Machine-learning estimates, not calculations

When a TaO₂(100)/Pd₂B(010) junction is calculated with ML-predicted r2SCAN+rVV10, the separation work is 1.01 J m⁻².

When a NbFeSb(100)/PbZrO₃(001) junction is calculated with ML-predicted r2SCAN+rVV10, the separation work is 1.59 J m⁻².

We ran ML-predicted r2SCAN+rVV10 on a NbAs₂(001)/Ga₂AsP(112) [zincblende (110)] junction (remark: this method failed a lab check: work of separation) and found that its separation work is 1.82 J m⁻².

When a ScAl₃(100)/HoTe(100) junction is calculated with ML-predicted r2SCAN+rVV10, the separation work is 1.27 J m⁻².

We ran ML-predicted r2SCAN+rVV10 on a Sn(101)/K₃OI(110) junction (remark: this method failed a lab check: work of separation) and found that its separation work is 0.35 J m⁻².

When P4/mmm NbRu(111) on Pm-3m KMgH3(110) is calculated with ML-predicted r2SCAN+rVV10 (remark: this method failed a lab check: work of separation), the separation work is 2.19 J m⁻².

We ran ML-predicted r2SCAN+rVV10 on a HfH₂(112)/Pt₂Si(101) junction and found that its separation work is 2.71 J m⁻².

We ran ML-predicted r2SCAN+rVV10 on a LiOH(001)/NaYS₂(101̄4) junction and found that its separation work is 0.51 J m⁻².

We ran ML-predicted r2SCAN+rVV10 on an YSi(001)/NiB(010) junction and found that its separation work is 2.24 J m⁻².

We ran ML-predicted r2SCAN+rVV10 on a fcc Co(110)/Sc₂O₃(110) junction (remark: this method failed a lab check: work of separation) and found that its separation work is 1.98 J m⁻².

When an AuZn(110)/HfH₂(112) junction is calculated with ML-predicted r2SCAN+rVV10, the separation work is 2.39 J m⁻².

We ran ML-predicted r2SCAN+rVV10 on P21/m Nb2Se3(10-1) on I41md NbAs(101) and found that its separation work is 0.77 J m⁻².

When F-43m BP(110) on P42/mnm SnO2(100) is calculated with ML-predicted r2SCAN+rVV10, the separation work is 3.63 J m⁻².

When CuAu(101) on HfN(001) (rock salt structure) is calculated with ML-predicted r2SCAN+rVV10 (remark: this method has passed no lab check, and failed one on pairs that react), the ideal work of separation (W_sep) is 2.74 J m⁻².

We ran ML-predicted r2SCAN+rVV10 on a LiPd(101̄0)/In(110) junction and found that its separation work is 2.71 J m⁻².

We ran ML-predicted r2SCAN+rVV10 on a hexagonal Co(0001)/Pd(100) junction and found that its separation work is 3.81 J m⁻².